Surrogate-model predictions

- tetragonal Pd4Se(100) on top of cubic Cu3TaSe4(110): estimated r2SCAN+rVV10 (remark: this method failed a lab check: work of separation) interface separation energy 1.63 J/m²
- MgO(001) (rock salt type) covered by Be(0001): estimated r2SCAN+rVV10 (remark: this method failed a lab check: a work of adhesion's change between two substrates) work of interfacial separation per unit area 0.66 J/m²
- hexagonal Cd(0001) on top of hexagonal NiSb(10-11): estimated r2SCAN+rVV10 interface separation energy 1.66 J/m²
- orthorhombic PtGe2(101) on top of face-centered cubic Pt(111): estimated r2SCAN+rVV10 interface separation energy 3.18 J/m²
- monoclinic MgWO4(010) on top of orthorhombic AlGaN2(010) [wurtzite (10-10)]: estimated r2SCAN+rVV10 interface separation energy 1.62 J/m²
- monoclinic Ba2TiO4(001) on top of orthorhombic Cu2ZnSiS4(010): estimated r2SCAN+rVV10 interface separation energy 0.77 J/m²
- hexagonal Ti2AlC(0001) on top of MAX-phase Zr2InN(0001): estimated r2SCAN+rVV10 interface separation energy 3.85 J/m²
- HfO2(110) (polar orthorhombic hafnia structure) covered by Ag(001): estimated r2SCAN+rVV10 (remark: this method failed a lab check: a work of adhesion's change between two substrates) work of interfacial separation per unit area 1.02 J/m²